Estimated by a model fitted to DFT

Task: estimate the ML-estimated r²SCAN+rVV10 result for Cu$_3$Au (111)/Ti-terminated Ti$_3$AlC$_2$ (0001) (remark: this method has passed no lab check, and failed one on pairs that react).
Answer: work of separation W$_{sep}$ 4.02 J/m^2

Task: estimate the ML-estimated r²SCAN+rVV10 result for La(001) on OsO2(101) (rutile structure) (remark: this method has passed no lab check, and failed one on pairs that react).
Answer: work of separation W$_{sep}$ 4.02 J/m^2

Task: estimate the ML-estimated r²SCAN+rVV10 result for MgF$_2$ (101) (P4$_2$/mnm) deposited on B$_6$O (10-11) (R-3m).
Answer: work of separation W$_{sep}$ 1.96 J/m^2

Q: What does ML-estimated r²SCAN+rVV10 give for TbAs (100) (Fm-3m) deposited on Ba$_2$SnO$_4$ (001) (I4/mmm) (remark: this method failed a lab check: work of separation)?
A: The work of separation W$_{sep}$ is 1.08 J/m^2.

Q: What does ML-estimated r²SCAN+rVV10 give for LiI (100) (Fm-3m) deposited on RbMnF$_3$ (100) (Pm-3m)?
A: The work of separation W$_{sep}$ is 0.62 J/m^2.

Q: What does ML-estimated r²SCAN+rVV10 give for Pd$_4$S (100) (P-42$_1$c) deposited on CdP$_2$ (100) (Pna2$_1$) (remark: this method failed a lab check: work of separation)?
A: The work of separation W$_{sep}$ is 2.39 J/m^2.

Task: estimate the ML-estimated r²SCAN+rVV10 result for Hf$_3$Te$_2$ (001) (I4/mmm) deposited on WN (0001) (P-6m2).
Answer: work of separation W$_{sep}$ 1.36 J/m^2

Q: What does ML-estimated r²SCAN+rVV10 give for P4/nmm BiOBr(001) on Pm-3m K3OI(100)?
A: The work of separation W$_{sep}$ is 0.48 J/m^2.

Q: What does ML-estimated r²SCAN+rVV10 give for FeB (210) (Pnma) deposited on RuGe (110) (P2$_1$3) (remark: this method failed a lab check: work of separation)?
A: The work of separation W$_{sep}$ is 2.77 J/m^2.

Q: What does ML-estimated r²SCAN+rVV10 give for Co$_2$MnSn (100) (Fm-3m) deposited on SrHfO$_3$ (101) (Pnma) (remark: this method failed a lab check: work of separation)?
A: The work of separation W$_{sep}$ is 2.26 J/m^2.

Task: estimate the ML-estimated r²SCAN+rVV10 result for MoO$_2$ (100) (P4$_2$/mnm) deposited on ScB$_{12}$ (110) (Fm-3m).
Answer: work of separation W$_{sep}$ 2.65 J/m^2

Task: estimate the ML-estimated r²SCAN+rVV10 result for Os (0001) (P6$_3$/mmc) deposited on ZnSiO$_3$ (100) (C2/c) (remark: this method failed a lab check: work of separation).
Answer: work of separation W$_{sep}$ 1.35 J/m^2

Task: estimate the ML-estimated r²SCAN+rVV10 result for WP$_2$ (010) (Cmc2$_1$) deposited on RbErS$_2$ (10-11) (R-3m) (remark: this method failed a lab check: work of separation).
Answer: work of separation W$_{sep}$ 0.6 J/m^2

Q: What does ML-estimated r²SCAN+rVV10 give for I4/mcm Fe2B(211) on Pm-3m MgAg(110)?
A: The work of separation W$_{sep}$ is 2.54 J/m^2.

Q: What does ML-estimated r²SCAN+rVV10 give for Ba$_2$ZnBi$_2$ (010) (Ibam) deposited on PbCl$_2$ (001) (Pnma)?
A: The work of separation W$_{sep}$ is 0.54 J/m^2.

Task: estimate the ML-estimated r²SCAN+rVV10 result for P63/mcm Sc5Ge3(10-10) on Immm CsS(011) (remark: this method failed a lab check: work of separation).
Answer: work of separation W$_{sep}$ 1.8 J/m^2

Task: estimate the ML-estimated r²SCAN+rVV10 result for C2/c V2Se9(110) on Fm-3m LiCl(100).
Answer: work of separation W$_{sep}$ 0.22 J/m^2

Task: estimate the ML-estimated r²SCAN+rVV10 result for MnPt (001) (P4/mmm) deposited on BaPd (111) (Cmcm).
Answer: work of separation W$_{sep}$ 2.26 J/m^2

Q: What does ML-estimated r²SCAN+rVV10 give for Cu$_2$ZnSiTe$_4$ (001) (I-42m) deposited on K$_2$HgO$_2$ (001) (I4/mmm)?
A: The work of separation W$_{sep}$ is 0.25 J/m^2.

Task: estimate the ML-estimated r²SCAN+rVV10 result for Sr$_2$Ru$_3$O$_{10}$ (10-1) (C2/m) deposited on CaHBr (001) (P4/nmm) (remark: this method failed a lab check: work of separation).
Answer: work of separation W$_{sep}$ 0.46 J/m^2

Q: What does ML-estimated r²SCAN+rVV10 give for P-6m2 MoP(10-10) on Fd-3m TiW(110) [bcc (110)]?
A: The work of separation W$_{sep}$ is 4.64 J/m^2.

Q: What does ML-estimated r²SCAN+rVV10 give for Pm-3m SmRh(100) on Pm-3m TmMg(100)?
A: The work of separation W$_{sep}$ is 3.81 J/m^2.

Q: What does ML-estimated r²SCAN+rVV10 give for P-6m2 WC(10-10) on P21/c La2Si2O7(001) (remark: this method failed a lab check: work of separation)?
A: The work of separation W$_{sep}$ is 1.15 J/m^2.

Task: estimate the ML-estimated r²SCAN+rVV10 result for ZrSi$_2$ (010) (Cmcm) deposited on Co$_2$AlSi$_2$ (01-11) (P-3m1).
Answer: work of separation W$_{sep}$ 3.18 J/m^2